These calculated values have been blurred a little, so none is exact

approximate HSE06 gives substitutional nitrogen on the oxygen sublattice next to tantalum on the hafnium site in polar orthorhombic HfO2 a charge-neutral pair binding energy of 3.59 eV.
approximate HSE06 gives a complex of a vacant Si site and Ti substituting for Si at nearest-neighbour separation in 4H-SiC (remark: Ti_Si–v_Si can rearrange into a lower defect) a -2/-3 charge-state transition energy above the VBM of 2.88 eV.